crystal & space group & functional & ε″(633 nm) \\
\hline
Y6In2NiPd2 & I4/mmm & ML-r²SCAN & 12.6 \\